Machine-learning estimates, not calculations

R-3m Y2C(10-14) on Pnma Ni2Si(100) by surrogate r²SCAN+rVV10 -> work per unit area to separate the interface into two free surfaces 3.51 J m⁻²
P4/mmm CoPt(001) on Pm-3m NdCd(110) by surrogate r²SCAN+rVV10 -> work per unit area to separate the interface into two free surfaces 3.64 J m⁻²
P-6m2 ZrTe(11-20) on Cmce Ga(001) by surrogate r²SCAN+rVV10 -> work per unit area to separate the interface into two free surfaces 1.36 J m⁻²
P21/m MoTe2(001) on Pnma ZrGe(001) by surrogate r²SCAN+rVV10 -> work per unit area to separate the interface into two free surfaces 0.84 J m⁻²
K(110)/Sb(0001) by surrogate r²SCAN+rVV10 -> work per unit area to separate the interface into two free surfaces 0.66 J m⁻²
LaMg2(110)/TaB2(10-11) by surrogate r²SCAN+rVV10 -> work per unit area to separate the interface into two free surfaces 2.66 J m⁻²
P21/m TaSe3(001) on R-3m KErS2(0001) by surrogate r²SCAN+rVV10 (remark: this method failed a lab check: work of separation) -> work per unit area to separate the interface into two free surfaces 0.37 J m⁻²
Pd7Se2(100)/TiO2(101) [P4_2/mnm] by surrogate r²SCAN+rVV10 (remark: this method failed a lab check: work of separation) -> work per unit area to separate the interface into two free surfaces 0.97 J m⁻²
P4/nmm Ba2OTe(001) on Fm-3m SrSe(100) by surrogate r²SCAN+rVV10 -> work per unit area to separate the interface into two free surfaces 0.31 J m⁻²
DyH2(111)/Ca3AsN(100) by surrogate r²SCAN+rVV10 (remark: this method failed a lab check: work of separation) -> work per unit area to separate the interface into two free surfaces 0.81 J m⁻²
Ti3B4(001)/TbPO4(110) by surrogate r²SCAN+rVV10 (remark: this method failed a lab check: work of separation) -> work per unit area to separate the interface into two free surfaces 1.63 J m⁻²
SrBi2O4(100)/cubic C(110) by surrogate r²SCAN+rVV10 -> work per unit area to separate the interface into two free surfaces 0.62 J m⁻²